Predictions of a model fitted to DFT for known or invented materials.

## IrSb2O5 in Cc
ML-r2SCAN results
remark: probably metallic, and in good metals electrons carry most of the heat
minimum lattice thermal conductivity: 0.830 W/(m K)

## SrLa$_2$Ag$_6$ in P6/mmm
ML-r2SCAN results
remark: probably metallic, and in good metals electrons carry most of the heat
minimum lattice thermal conductivity: 0.385 W/(m K)

## InZrSb in I4/mmm
ML-r2SCAN results
remark: probably metallic, and in good metals electrons carry most of the heat
minimum lattice thermal conductivity: 0.591 W/(m K)

## SrTiGe$_3$ in P6$_3$/mmc
ML-r2SCAN results
remark: probably metallic, and in good metals electrons carry most of the heat
minimum lattice thermal conductivity: 0.822 W/(m K)

## MnMo$_2$F$_{12}$ in P$\bar{1}$
ML-r²SCAN+U+rVV10 results
minimum lattice thermal conductivity: 0.669 W/(m K)

## Sc$_8$Al$_3$Cu$_2$Ir$_2$Pd in P2/m
ML-r2SCAN results
remark: probably metallic, and in good metals electrons carry most of the heat
minimum lattice thermal conductivity: 0.88 W/(m K)

## Sr$_6$Ca$_6$ZnBi$_{10}$Pd in Pm$\bar{3}$m
ML-r2SCAN results
remark: probably metallic, and in good metals electrons carry most of the heat
minimum lattice thermal conductivity: 0.361 W/(m K)

## Ti$_4$InGaRh$_{18}$ in Immm
ML-r2SCAN results
remark: probably metallic, and in good metals electrons carry most of the heat
minimum lattice thermal conductivity: 1.18 W/(m K)

## SrPdAl$_6$ in Immm
ML-r2SCAN results
remark: probably metallic, and in good metals electrons carry most of the heat
minimum lattice thermal conductivity: 0.97 W/(m K)

## Cd4Cu3Bi in R-3m
ML-r2SCAN results
remark: probably metallic, and in good metals electrons carry most of the heat
minimum lattice thermal conductivity: 0.457 W/(m K)

## YSc$_2$ZrAs$_4$ in P2/m
ML-r2SCAN results
remark: probably metallic, and in good metals electrons carry most of the heat
minimum lattice thermal conductivity: 0.91 W/(m K)

## CaZnCr$_2$O$_8$ in C2
ML-r2SCAN results
minimum lattice thermal conductivity: 1.04 W/(m K)

## Hf$_2$Nb$_{15}$Sb$_{11}$ in C2/m
ML-r2SCAN results
remark: probably metallic, and in good metals electrons carry most of the heat
minimum lattice thermal conductivity: 0.783 W/(m K)

## Cr$_2$Co$_4$AlGe in R$\bar{3}$m
ML-r2SCAN results
remark: probably metallic, and in good metals electrons carry most of the heat
minimum lattice thermal conductivity: 1.54 W/(m K)

## Sr4FeBiW2O13 in Cmc21
ML-r²SCAN+U results
minimum lattice thermal conductivity: 1.04 W/(m K)

## K$_3$Rb$_3$Bi$_4$Br$_{18}$ in P2$_1$/c
ML-r²SCAN+rVV10 results
minimum lattice thermal conductivity: 0.249 W/(m K)